Surrogate-model predictions

- monoclinic ZrO2, nearest-neighbor pair of a Sr_Zr substitution and substitutional Ga on the O sublattice: ML-HSE06 equilibrium binding energy at the host's own trapped hole's level 1.04 eV